At the ML-DFT-r2SCAN level, the CaAg/O-terminated diamond(001) contact shows an energy per unit interface area of -4.79 J/m2.
At the ML-DFT-r2SCAN level, the BePd/InAlP2(110) contact shows an energy per unit interface area of 0.80 J/m2.